Na₃Lu₃(BO₃)₄ [P6₃mc, No. 186]
functional: ML-r²SCAN
high-frequency dielectric constant ε∞: 2.78

CuCr₂O₄ (cupric chromite) [I-42d, No. 122]
functional: ML-HSE
high-frequency dielectric constant ε∞: 5.37

potassium sodium molybdenum oxide (KNaMoO₄) [F-43m, No. 216]
functional: ML-r²SCAN
optical dielectric constant calculated with r2SCAN: 2.38

SrThN2 [I4/mcm]
functional: ML-r2SCANh
high-frequency dielectric constant ε∞: 6.59

Ge₂VF₈ [P-1, No. 2]
functional: ML-r2SCAN+U and HSE06
high-frequency dielectric constant ε∞: 2.86

GeBO₂ [C2, No. 5]
functional: ML-r²SCAN
optical dielectric constant calculated with r2SCAN: 5.31

strontium tin oxide (SrSn₂O₃) [P2₁/c, No. 14]
functional: ML-r2SCAN and PBEsol
high-frequency dielectric constant ε∞: 5.65

CdZn2(BO3)2 [P1]
functional: ML-r²SCAN
high-frequency dielectric constant ε∞: 3.21

Sr2MgHgGe2Se8 [P21/c]
functional: ML-r2SCAN and r2SCAN+rVV10
high-frequency dielectric constant ε∞: 6.51

Rb₄Ca₄U₃Ti₂O₁₉ [C2/c, No. 15]
functional: ML-r2SCANh
high-frequency dielectric constant ε∞: 3.48

Cs₄(CN)I₃ [R3m, No. 160]
functional: ML-r²SCAN
optical dielectric constant calculated with r2SCAN: 2.74

La₃CuO₂Se₃ [Pnma, No. 62]
functional: ML-HSE
high-frequency dielectric constant ε∞: 6.72